Estimates, from a fitted model

For each compound: ML-estimated hardness H [GPa]; ML-estimated thermal conductivity λ [W/m·K]; ML-estimated bulk modulus K [GPa]
Se1 Zr12: 3.4 6.7 95
lanthanum sulfide iodide: 1.6 1.03 37.2
MoCoN2 [P-6m2]: 13 33.4 282
K2TeC2: 1.5 2.43 22.2
orthorhombic Ag1 Eu1 Gd1 Se3 [#62]: 1.6 0.91 50
Ga0.04Al0.96As: 5.7 32.6 74
Zr0.04V0.96C: 31 29.7 275
Bi2 Yb1 Zn2: 1.7 1.92 46.0
Eu1 Nb2 O6: 7.3 2.43 139
C2 Mn3: 16 13.4 203
Fe5 Ho3 O12: 11 5.4 163
LiBrO3: 2.6 1.43 30.4
As1 Bi1 Sr3: 1.8 1.02 35.4
orthorhombic Cr7 O3 [#62]: 10 7.0 181
In6S17Si2Sn10Te6: 1.4 0.54 25.4
Ti0.6W0.4C: 34 31.8 306